Estimated by a model fitted to DFT

estimated HSE06 run on monoclinic HfO2 (P21/c), extra Be atom between lattice sites paired with an extra F atom between lattice sites at nearest-neighbour distance finished: energy gain upon Be_i(+2) + F_i(0) → Be_i–F_i(+2) = 0.29 eV
estimated HSE06 run on sinoite (disilicon dinitride oxide), fluorine on the nitrogen site paired with vanadium in an interstitial position finished: binding energy Eb for EF at the CBM (> 0 is attractive) = 0.6 eV
ML-predicted HSE06 run on β-Ga2O3, Na-on-Ga substitution with one H atom in an interstitial position as its nearest neighbour finished: binding energy (positive if they attract) (Na_Ga(-1) + H_i(+1) → Na_Ga–H_i(0)) = 1.12 eV
ML-predicted HSE06 run on alpha-quartz SiO2, Cd on Si's site next to interstitial K finished: binding energy (positive if they attract) (Cd_Si(-2) + K_i(-1) → Cd_Si–K_i(-3)) = 0.18 eV
ML-HSE06 run on α-Al2O3, 1NN complex of interstitial Ni with the C_Al substitutional defect finished: fixed-charge binding energy for C_Al(+1) + Ni_i(+1) → C_Al–Ni_i(+2) = 1.11 eV
estimated HSE06 run on rutile SnO2, S_O-H_i complex (remark: shallow levels aren't counted) finished: transition level for +3/+1 relative to the VBM = 0.97 eV
ML-predicted HSE06 run on rock-salt MgO, nearest-neighbor pair of a hydrogen interstitial and iron at a magnesium site finished: binding energy for E_F pinned at the conduction band's bottom = 0.45 eV
ML-predicted HSE06 run on Hf0.5Zr0.5O2 in hafnia's polar orthorhombic form, with Hf and Zr in alternate (001) planes, interstitial Cu beside a vacancy on the Hf site finished: neutral-state association energy = 6.87 eV
ML-predicted HSE06 run on 4H-SiC (P63mc), nearest-neighbour pair of one F atom in place of a host C atom and Te at a site normally held by C (remark: shallow levels aren't counted) finished: transition level above valence band (0/-1) = 2.89 eV
ML-predicted HSE06 run on m-ZrO2, single Mn interstitial as a nearest neighbour of Ni at an interstitial site finished: binding energy in the neutral charge state = 0.42 eV
estimated HSE06 run on wurtzite GaN (P63mc), missing N atom paired with a Li interstitial (remark: shallow levels aren't counted) finished: +1/0 thermodynamic level (from VBM) = 2.41 eV
ML-estimated HSE06 run on silicon, Cl interstitial paired with a Ni_i interstitial finished: association energy for Cl_i(+1) + Ni_i(0) → Cl_i–Ni_i(+1) = 0.27 eV
ML-HSE06 run on C (Fd-3m), N atom at an interstitial site beside Al in place of one C atom finished: binding energy (positive if they attract) (Fermi level at the conduction band's bottom) = -0.14 eV
ML-predicted HSE06 run on rutile GeO2, Ga on Ge's site next to I on O's site (remark: shallow levels aren't counted) finished: thermodynamic charge transition level (+1/0) from the valence band = 0.91 eV
surrogate HSE06 run on wurtzite ZnO (P63mc), La on Zn's site next to N on O's site finished: binding energy (positive if they attract) (La_Zn(+1) + N_O(+3) → La_Zn–N_O(+4)) = -1.16 eV
ML-estimated HSE06 run on InGaZnO4 (P2/m), B occupying one In site with a vacant Ga site as its nearest neighbour, an ordered alloy finished: charge-neutral pair binding energy = 0.5 eV
estimated HSE06 run on tetragonal SrTiO3 (I4/mcm), Zr_Sr-K_i pair (remark: shallow levels aren't counted) finished: position of the +3/+2 level above the VBM = 3.22 eV
estimated HSE06 run on beta-Si3N4 (P63/m), complex of a Hf atom occupying a Si site and substitutional Te on the N sublattice finished: binding energy when E_F lies at the valence band's top = 0.93 eV
ML-HSE06 run on cubic Y2O3 (Ia-3), P-on-Y substitution adjacent to Al at a site normally held by Y finished: binding energy (positive if they attract) (between neutral defects) = 0.69 eV
ML-HSE06 run on zinc-blende ZnS, As substituting S and migrating via a S vacancy in charge state +1 finished: activation energy for migration = 1.9 eV
estimated HSE06 run on zircon, ZrSiO4, one Ti atom in place of a host Si atom with La at a site normally held by Zr as its nearest neighbour finished: fixed-charge binding energy (q = +1) = 0.2 eV
surrogate HSE06 run on ZB GaAs, substitutional Ta on the Ga site with substitutional Hf on the Ga site as its nearest neighbour (remark: shallow levels aren't counted) finished: +3/+2 ionization level above the VBM = 0.3 eV
ML-HSE06 run on CuAu-type InGaAs2, Be on In's site next to interstitial Ni, an ordered alloy finished: defect-pair binding energy for Be_In(-1) + Ni_i(0) → Be_In–Ni_i(-1) = 0.26 eV
ML-predicted r2SCAN run on GaP (F-43m), Sb interstitial carrying total charge 0, zinc-blende finished: migration barrier = 0.79 eV
ML-estimated r2SCAN run on AlN, +4 state of interstitially diffusing Ru, wurtzite finished: diffusion barrier = 2.72 eV